# A fitted model's guesses

[ML-DFT-r2SCAN] Be1 Hf1 O3 in Pnma, No. 62: electronic permittivity = 4.15
[ML-DFT-r2SCAN] F4 Zn1 in P2_1/m, No. 11: electronic permittivity = 3.01
[ML-DFT-r2SCAN] Ba9Ge4S in I4/m: electronic permittivity = 16.6
[ML-DFT-HSE06] Ir1 Li1 Na3 O4 in C2/c, No. 15: electronic permittivity = 3.59
[ML-DFT-HSE06] As1 Mo1 O4 in Cc, No. 9: electronic permittivity = 4.84
[ML-DFT-r2SCAN] Ca1 Lu2 O4 in Fd-3m, No. 227: electronic permittivity = 3.57
[ML-DFT-HSE06] TaNbO4F2 in Pmmn: electronic permittivity = 3.69
[ML-DFT-HSE06] Be1 K2 P2 Rb2 in R-3m, No. 166: electronic permittivity = 4.01
[ML-DFT-r2SCAN] ordered Ga0.125Al0.875Sb in F-43m, No. 216: electronic permittivity by r2SCAN = 10.8
[ML-DFT-r2SCAN] SrGe3S4 in Pm: electronic permittivity by r2SCAN = 10.1
[ML-DFT-r2SCAN] Ge2 Na2 O7 Zn2 in P1, No. 1: electronic permittivity = 2.96
[ML-DFT-HSE06] Cu1 Li1 Mn1 O4 in Imma, No. 74: electronic permittivity = 5.83
[ML-DFT-HSE06] TlC3H2Se in P-1: electronic permittivity = 5.19
[ML-r2SCAN+U+rVV10 and HSE06] cobalt fluoroborate (Co(BF4)2) in C2/c, No. 15: electronic permittivity = 1.91
[ML-DFT-r2SCAN] Ag24 Nb1 P7 Se32 in Cm, No. 8: electronic permittivity by r2SCAN = 8.2
[ML-DFT-HSE06] As3 Cs2 in Fmmm, No. 69: electronic permittivity = 5.03